Estimates for ideal, clean interfaces

trigonal Co₂AlSi₂(011̄1) with a body-centered cubic Li(100) overlayer by ML-estimated r2SCAN+rVV10 → separation work 2 J/m^2
R-3m Ca2Pt3O8(0001) on P-3m1 HfS2(0001) by ML-estimated r2SCAN+rVV10 → separation work 0.5 J/m^2
tetragonal Si₃Ge(112) [diamond structure (110)] with a tetragonal HgCdTe₂(100) [zincblende (110)] overlayer by ML-estimated r2SCAN+rVV10 → separation work 1.3 J/m^2
cubic HoTl(100) with a cubic V₃Ge(100) overlayer by ML-estimated r2SCAN+rVV10 → separation work 3.2 J/m^2
tetragonal CoSn₂(100) with a cubic Co₂MnGa(110) overlayer by ML-estimated r2SCAN+rVV10 → separation work 2.2 J/m^2
cubic Si(110) with a hexagonal AuSn(0001) overlayer by ML-estimated r2SCAN+rVV10 (remark: this method failed a lab check: work of separation) → separation work 2.2 J/m^2
cubic CsF(100) with an orthorhombic GaO₂H(100) overlayer by ML-estimated r2SCAN+rVV10 → separation work 0.3 J/m^2
skutterudite IrAs₃(100) with a tetragonal Cu₂ZnSiTe₄(001) overlayer by ML-estimated r2SCAN+rVV10 → separation work 0.7 J/m^2
orthorhombic OsAs₂(010) with a zircon-type TaBO₄(110) overlayer by ML-estimated r2SCAN+rVV10 → separation work 0.5 J/m^2
monoclinic Sr₂B₂O₅(001) with a cubic TiC(100) overlayer by ML-estimated r2SCAN+rVV10 (remark: this method failed a lab check: work of separation) → separation work 0.7 J/m^2
tetragonal MnIr(112) with a cubic CoSi₂(110) overlayer by ML-estimated r2SCAN+rVV10 → separation work 4.3 J/m^2
cubic Fe(111) with a 3C-Ag(100) overlayer by ML-estimated r2SCAN+rVV10 → separation work 2.4 J/m^2
stannite-type Cu₂CdSnTe₄(101) with a hexagonal Ti(0001) overlayer by ML-estimated r2SCAN+rVV10 (remark: this method failed a lab check: work of separation) → separation work 2.8 J/m^2
Fd-3m Bi2Ru2O7(100) on I41/a CaZnF4(001) by ML-estimated r2SCAN+rVV10 (remark: this method failed a lab check: work of separation) → separation work 0.8 J/m^2
trigonal ZrTe₂(0001) with a cubic Co₂MnGa(100) overlayer by ML-estimated r2SCAN+rVV10 → separation work 1.5 J/m^2
cubic YPt₃(100) with a B2 TbZn(100) overlayer by ML-estimated r2SCAN+rVV10 → separation work 4.4 J/m^2